In place of calculations or measurements, all entries below give a machine-learned model's estimate of what the named method would yield. Some random noise has been added.

The table lists the ML-estimated r2SCAN relaxed separation energy per unit area for AgMg(110) deposited over 1.1e15 atoms/cm² of B on CuAl2-type W2B(101) (remark: not checked against measurements) as 2.1 J/m2.
Q: What is the ML-estimated r2SCAN relaxed adhesion energy (work per area to split the interface, minimized over which surface keeps the impurity) for the Cu(111)/LaScO3(100) (orthorhombic perovskite structure) junction incorporating 8.0 O atoms per square nanometre (remark: not checked against measurements)? A: 1.48 J/m2.
For Rh(111) bonded to delafossite-type PtCoO2(01-12) with F at a coverage of 0.67 ML in between (remark: not checked against measurements), the relaxed interfacial work of separation at the ML-estimated r2SCAN level of theory is 0.6 J/m2.
ML-estimated r2SCAN puts the relaxed film-substrate work of separation for the interface between Sn(100) and rock salt-type TaC(001) containing F at an areal density of 9.2 nm^-2 (remark: not checked against measurements) at about 0.4 J/m2.
The ML-estimated r2SCAN prediction for the relaxed work of separation (cost per unit area of detaching the film, with the impurity on the more favourable face) of CuAu(101) on SnO2(101) (rutile structure) with H at a dose of 2.9e14 cm^-2 trapped beneath the film (remark: not checked against measurements) is 0.8 J/m2.
Estimated relaxed interfacial work of separation for tungsten carbide-type MoC(10-11) coated with K(110), with 2.83 ML of S at the boundary (remark: not checked against measurements) (ML-estimated r2SCAN): 2.23 J/m².
The relaxed separation energy per unit area obtained with ML-estimated r2SCAN+rVV10 for V-ended V3Si(111) (A15 structure) coated with Zn(0001), with 1/4 ML of O at the boundary (remark: this method has passed no lab check, and failed one on pairs that react) is 1.9 J/m2.
Note that the ML-estimated r2SCAN+rVV10 relaxed work of separation for Pd(001) in contact with SnO2(101) (rutile structure) across an interface containing an amount of H equivalent to 2/3 ML (remark: this method failed a lab check: a work of adhesion's change between two substrates) is 1.4 J/m2.
Using ML-estimated r2SCAN+rVV10, we find that the separation energy per unit area (after relaxation, impurity kept on the side that minimizes the energy) for a layer of W(110) on a substrate of ζ-Fe2N-type V2C(111) with an amount of B equivalent to 0.38 ML sandwiched between them (remark: this method has passed no lab check, and failed one on pairs that react) is about 5.1 J/m2.
